Estimated by a model fitted to DFT

At the ML-predicted r²SCAN+rVV10 level, PdTe(10-11)/Co2MnGa(111) shows a separation work of 2.83 J m⁻². At the ML-predicted r²SCAN+rVV10 level, ZrCoBi(110)/NdSe2(10-2) shows a separation work of 1.89 J m⁻². At the ML-predicted r²SCAN+rVV10 level, Pn-3m Cu2O(111) on Pnma LaYO3(110) shows a separation work of 1.37 J m⁻². According to ML-predicted r²SCAN+rVV10, PtGe2(101)/YPo(100) has a separation work of 1.89 J m⁻². According to ML-predicted r²SCAN+rVV10, Pd2Si(11-21)/TaO2(101) has a separation work of 2.04 J m⁻². At the ML-predicted r²SCAN+rVV10 level, Ti5Si3(0001)/PtS2(0001) (remark: this method failed a lab check: work of separation) shows a separation work of 2.61 J m⁻². According to ML-predicted r²SCAN+rVV10, NbTe2(10-1)/Ba2OTe(001) (remark: this method failed a lab check: work of separation) has a separation work of 0.36 J m⁻². At the ML-predicted r²SCAN+rVV10 level, P63/mcm Zr5Si3(10-10) on P63/mcm Hf5Al3N(10-10) shows a separation work of 4.28 J m⁻².